* SrMgBiH (strontium magnesium bismuth hydride) (P3m1): ML-r2SCAN+rVV10 mean electron mass 0.36 electron masses